Values estimated by a neural network for possibly hypothetical materials (not simulated directly):

In5P4S (I4/mmm) / ML-r2SCAN+rVV10 / V/N 20.9 Å3/atom
In5S7Tl (P21/m) / ML-r2SCAN+rVV10 / ΔEf with SOC -0.73 eV atom⁻¹
Ga7La2Pd (P4mm) / ML-r2SCAN / −ε′/ε″ (633 nm) 0.17
AgEuO2 (P63/mmc) / ML-r2SCAN / ab-plane hole mass 3.02 mₑ
AgNaTe3Zr (Pnma) / ML-r2SCAN+rVV10 shifted to the HSE06 gap / optical constant n at 589 nm 3.79
Zn2Rh4SrGa (P4/mmm) / ML-r2SCAN / Young's modulus E 139 GPa
NiCo3O8 (R-3m) / ML-r2SCAN+U and HSE06 / wavenumber of the most intense infrared band 560 cm⁻¹
S2SrTl2 (R-3m) / ML-r2SCAN / V/N 29.8 Å3/atom
AlAuNbTi (Pbcm) / ML-r2SCAN / Debye temp. 314 K
Mg6Nb5Pt2Sc6Sn5 (P-31m) / ML-r2SCAN / imaginary dielectric function ε2 (interband only) at 1.5 eV 25.3
ClCrInO4 (Pmn21) / ML-HSE06 / predicted smallest direct gap including spin–orbit coupling (SOC) 3.49 eV
BiBr6Cs2Sb (P21/c) / ML-r2SCAN shifted to the HSE06 gap with spin–orbit coupling / η_max of an ideal 0.5 μm thick solar cell (direct transitions only) 24.8 %
BBrF4O (I4cm) / ML-r2SCAN+rVV10 / longitudinal speed of sound 3.36 km/s
ScPd on GaAs(001) / ML-r2SCAN with HSE06 band edges (remark: this method failed a lab check) / Schottky barrier to the valence band 0.86 eV
Br5C3Gd6 (C2/m) / ML-r2SCAN / elastic tensor component C66 33.3 GPa
As10Ba (Cmc21) / ML-r2SCAN / effective mass of the hole polaron 0.90 mₑ
cubic TiPtSn(110) on cubic LaSe(100) / ML-r2SCAN+rVV10 / shortest interatomic distance across the interface 2.66 angstrom
AsMgSn (P-4m2) / ML-r2SCAN+rVV10 / cohesive energy of the solid 3.13 eV atom⁻¹
FeMn2Ti3 (P4/mmm) / ML-r2SCAN / optical dielectric constant (imaginary part, 633 nm) 17.8
Ba2InN4P (Pmn21), (110) surface plane / ML-r2SCAN / isotropic part of the surface stress tensor (positive for tension) 0.65 N/m
AsFrIn (R3m) / ML-r2SCAN with spin–orbit coupling / r2SCAN band gap with spin-orbit coupling 0.29 eV
Ge2Nd24O35 (P-1) / ML-r2SCAN / Young's modulus E 120 GPa
GaPd4Sr2Zn3 (P-4m2) / ML-r2SCAN / elastic tensor component C66 13.9 GPa
C13H12N2O2 (Cc) / ML-r2SCAN with spin–orbit coupling / linear spin-splitting coefficient of the conduction band 0.0145 eV Å